Machine-learning estimates (not calculations):

At the ML-r2SCAN+rVV10 level, Sr₃GeS₄ in Pmn2₁, orthorhombic shows an elastic tensor component C33 of 85 GPa.
At the ML-r²SCAN level, Ti2Ni3As in R-3m shows an unscreened Drude plasma frequency ħω_p of 3.7 eV.
According to ML-r²SCAN, NbV4Ir5 in P4/mmm has a magnetic moment per atom of 0.00 μ_B/atom.
At the ML-r2SCAN+U shifted to the HSE06 gap level, Nd₂NiO₄ in I4/mmm, tetragonal shows a RI at 589 nm (polarization ⊥ c) of 2.2.